Surrogate-model predictions

When a vacant Hf site adjacent to a Fe interstitial in monoclinic HfO2 is calculated with ML-HSE06, the binding energy (positive if they attract) (v_Hf(-1) + Fe_i(+2) → v_Hf–Fe_i(+1)) is 4.49 eV.